Estimates for ideal, clean interfaces

estimated r²SCAN+rVV10 gives Fm-3m Pt(111) on Pm-3m VRh3(111) a work of separation of 4.86 J/m². estimated r²SCAN+rVV10 predicts that rutile-structured GeO2(110) covered by Pb(001) (remark: this method failed a lab check: a work of adhesion's change between two substrates) has a work of separation of 0.69 J/m². estimated r²SCAN+rVV10 predicts that hexagonal WC(11-20)/orthorhombic perovskite YScO3(100) (remark: this method failed a lab check: work of separation) has a work of separation of 1.79 J/m². estimated r²SCAN+rVV10 predicts that hexagonal Tc(10-11)/MAX-phase Zr2InN(0001) has a work of separation of 4.96 J/m². estimated r²SCAN+rVV10 predicts that W-terminated WC(0001) covered by Ir(111) (remark: this method has passed no lab check, and failed one on pairs that react) has a work of separation of 6.11 J/m². estimated r²SCAN+rVV10 gives hexagonal Tc(10-11)/hexagonal Pt2B(0001) a work of separation of 4.66 J/m². estimated r²SCAN+rVV10 predicts that face-centered cubic Au(110)/cubic LaMg(100) has a work of separation of 3.45 J/m². estimated r²SCAN+rVV10 gives R-3m PtCoO2(0001) on Aem2 Ta3S2(010) a work of separation of 2.41 J/m². estimated r²SCAN+rVV10 predicts that rhombohedral Ti2O3(11-20)/rhombohedral LaAlO3(11-20) (remark: this method failed a lab check: work of separation) has a work of separation of 2.82 J/m². estimated r²SCAN+rVV10 gives hexagonal Nb3Te4(10-10)/cubic MnS(100) (remark: this method failed a lab check: work of separation) a work of separation of 0.98 J/m². estimated r²SCAN+rVV10 predicts that Immm V3B4(001) on Pm-3m ScPt3(100) has a work of separation of 4.8 J/m². estimated r²SCAN+rVV10 gives P63/mmc Ti(0001) on Pnma Ir3Si4(100) a work of separation of 4.45 J/m². estimated r²SCAN+rVV10 gives Mn5Si3-type Ti5Si3(10-10)/orthorhombic CuTe(001) a work of separation of 1.94 J/m². estimated r²SCAN+rVV10 predicts that Pm-3m NdZn(100) on Pa-3 PtAs2(100) (remark: this method failed a lab check: work of separation) has a work of separation of 2.93 J/m². estimated r²SCAN+rVV10 gives tetragonal Zr5Te4(110)/tetragonal K2PdCl4(111) (remark: this method failed a lab check: work of separation) a work of separation of 0.99 J/m². estimated r²SCAN+rVV10 gives L12 ThRh3(100)/tetragonal Ga2AsP(100) [zincblende (110)] (remark: this method failed a lab check: work of separation) a work of separation of 4.13 J/m². estimated r²SCAN+rVV10 gives orthorhombic In4Te3(010)/rhombohedral MnTiO3(0001) a work of separation of 0.62 J/m². estimated r²SCAN+rVV10 gives orthorhombic Ca2Si(011)/orthorhombic K2S3(100) a work of separation of 1.76 J/m². estimated r²SCAN+rVV10 predicts that Re-terminated ReB2(0001) covered by Co(0001) (remark: this method has passed no lab check, and failed one on pairs that react) has a work of separation of 5.21 J/m². estimated r²SCAN+rVV10 gives rhombohedral BiAlO3(11-20)/wolframite-type InNbO4(110) a work of separation of 1.99 J/m². estimated r²SCAN+rVV10 predicts that TiSi2(001) (Cmcm)/cubic NaCl(100) (remark: this method failed a lab check: work of separation) has a work of separation of 0.27 J/m². estimated r²SCAN+rVV10 predicts that rhombohedral NiS(11-20)/cubic Sc3InN(100) has a work of separation of 3.01 J/m². estimated r²SCAN+rVV10 gives tetragonal Hf3Si2(110)/MAX-phase Zr2InN(10-10) a work of separation of 2.21 J/m². estimated r²SCAN+rVV10 predicts that hexagonal LaGa2(0001)/hexagonal YGa2(10-11) has a work of separation of 2.19 J/m². estimated r²SCAN+rVV10 predicts that tetragonal WSi2(110)/cubic ScPt3(110) has a work of separation of 4.66 J/m². estimated r²SCAN+rVV10 gives cubic K2PtCl6(111)/cubic Li2S(111) a work of separation of 0.51 J/m². estimated r²SCAN+rVV10 gives cubic LaSn3(110)/orthorhombic InS(100) (remark: this method failed a lab check: work of separation) a work of separation of 1.01 J/m². estimated r²SCAN+rVV10 predicts that CuAu-I-type MnPt(001)/cubic LaCd(110) has a work of separation of 2.78 J/m². estimated r²SCAN+rVV10 predicts that full-Heusler Co2MnSn(100)/delafossite PtCoO2(01-12) has a work of separation of 3.08 J/m². estimated r²SCAN+rVV10 predicts that cubic TiIr3(100)/monoclinic HfSe3(001) (remark: this method failed a lab check: work of separation) has a work of separation of 2.24 J/m². estimated r²SCAN+rVV10 predicts that 3C-Ag(100)/D019 Ti3Al(10-10) has a work of separation of 2.92 J/m². estimated r²SCAN+rVV10 predicts that hexagonal CdS(11-20)/rhombohedral AgScO2(11-20) has a work of separation of 0.67 J/m².